Output of a DFT surrogate for possibly hypothetical materials (not first-principles results):

We ran ML-r2SCAN meta-GGA on Pd4SbSi (#62) and found that its incompressibility is 150 GPa.
When Cu2MgSe2SnTe2(100) surface (#5) is calculated with ML-r2SCAN meta-GGA, the valence band maximum below the vacuum level is 4.97 eV.
When Sc4GeSi3 (Pmm2) is calculated with ML-r2SCAN meta-GGA, the incompressibility is 104 GPa.
When Hf3N13Si3Y3Zn3(110) surface (#14) is calculated with ML-r2SCAN meta-GGA, the valence band maximum below the vacuum level is 4.31 eV.
When HfMg2 (I41/amd) is calculated with ML-r2SCAN meta-GGA, the ħω_p is 3.29 eV.
We ran ML-r2SCAN meta-GGA on amorphous Ti88Si12 oxynitride with 22% N (remark: a learned potential made the glass) and found that its static relative permittivity εr is 28.2.
When a V_Ge center in AgAlGeS4 (#82) (in the growth limit that most favours this defect) is calculated with ML-r²SCAN with HSE06 band edges (remark: further charges may be stable), the energy of defect formation with the Fermi level at the gap centre is 2.17 eV.
We ran ML-r²SCAN+U on MoP2Se11W(102) surface (#10) and found that its valence band maximum below the vacuum level is 5.39 eV.
When a S_i center in mercury selenide HgSe (#154) (in the growth limit that most favours this defect) is calculated with ML-r²SCAN+rVV10 with HSE06 band edges (remark: further charges may be stable), the energy of defect formation with the Fermi level at the gap centre is 1.29 eV.
When NaNbO3/PbSnO3 on KTaO3(001) is calculated with an ML model of a dielectric-dependent hybrid + spin-orbit coupling (remark: this method failed a lab check), the conduction band step from the first layer to the second layer is 0.43 eV.
We ran ML-r2SCAN meta-GGA on a dilute Bi solute in Rh (Fm-3m) and found that its E_sol relative to the pure solute element is 0.99 eV.
We ran ML-r²SCAN+rVV10 on As3Ga4O16P (#154) and found that its incompressibility is 47.2 GPa.
When Hf0.62Al0.38OxNy glass (N/(N+O) = 0.45) is calculated with ML-r²SCAN+rVV10 (remark: a learned potential made the glass), the energy of formation is -2.61 eV/atom.
We ran ML-r²SCAN+rVV10 on the Nd(0001) (P63/mmc)/BN(110) (F-43m) interface (remark: this method failed a lab check) and found that its ideal work of separation (W_sep) is 2.09 J/m².
We ran ML-DD-RSH-CAM on a Mg_Y center in CuOSY (#129) (remark: further charges may be stable) and found that its (0/-1) thermodynamic transition level above the valence band edge is 0.19 eV.
When the YB6(110) (Pm-3m)/CdZnTe2(001) (P-4m2) [zincblende (100)] interface is calculated with ML-r²SCAN+rVV10 (remark: this method failed a lab check), the ideal work of separation (W_sep) is 1.01 J/m².
When the Pt2Si(101) (I4/mmm)/Nb3Si2(111) (P4/mbm) interface, coincidence cell 2 is calculated with ML-r²SCAN+rVV10 (remark: this method failed a lab check), the ideal work of separation (W_sep) is 3.57 J/m².
We ran ML-r²SCAN+rVV10 with HSE06 band edges on P4/nmm NdOBr(001) on Pm-3m SrZrO3(100) (remark: 4f levels left out) and found that its valence band step from the substrate to the film is -2.18 eV.
When Rb2NiWS4 (Fddd) (at 300 K) is calculated with ML-r²SCAN+rVV10, the monoisotopic lattice thermal conductivity is 1.10 W m-1 K-1.
We ran ML-r²SCAN+rVV10 on amorphous Se59Ti26La15 oxide (remark: a learned potential made the glass) and found that its ρ is 4.46 g/cm^3.
When the barium beryllium oxide Ba2BeO3 (#2) is calculated with ML-r2SCAN meta-GGA, the effective hole mass is 3.6 m₀.
We ran ML-r2SCAN meta-GGA on Sr in Cu at 450 K and found that its ΔG_seg at grain boundaries is -1.99 eV.
We ran ML-r2SCAN meta-GGA on KO9Si3Ta (#1) and found that its estimated band gap is 5.03 eV.
When C2NTi2V(11-20) surface (#194) is calculated with ML-r2SCAN meta-GGA, the work function Φ is 3.89 eV.